Rough figures, taken from calculations and perturbed at random

Q: What does approximate hybrid DFT (HSE06) give for the Ca–Mg complex (Ca_Ga–Mg_Ga) in GaN?
A: The transition level below conduction band (-1/-2) is 2.14 eV.

Q: What does approximate hybrid DFT (HSE06) give for Y on Hf's site next to interstitial Cu in monoclinic HfO2 (P21/c)?
A: The transition level below conduction band (0/-2) is 0.57 eV.

Task: estimate the approximate hybrid DFT (HSE06) result for Si on Al's site next to a vacancy of Al in θ-Al2O3 (C2/m) (remark: the host may rearrange around Si_Al–v_Al(0); the host may rearrange around Si_Al–v_Al(-1)).
Answer: transition level below conduction band (0/-1) 5.29 eV

Task: estimate the approximate hybrid DFT (HSE06) result for the Ga–S complex (Ga_As–S_As) in GaAs.
Answer: transition level below conduction band (0/-1) 0.53 eV